Properties predicted by machine learning for materials that may not exist (not calculations):

H₁₄Na₅V₃ in Cccm, #66 by ML-hybrid DFT (HSE06) => estimated band gap 2.11 eV
Y8BiSb3Te4 in R-3m by ML-hybrid DFT (HSE06) => estimated band gap 0.00 eV